Estimates for ideal, clean interfaces

1. AuSn(0001) [P6$_3$/mmc]/SnS$_2$(0001) [P-3m1] junction: ML-r2SCAN+rVV10 (remark: this method failed a lab check: work of separation) work of separation 0.61 J/m²
2. R-3m SnSb2Te4(0001) on P63mc CdSe(0001)B: ML-r2SCAN+rVV10 work of separation 0.35 J/m²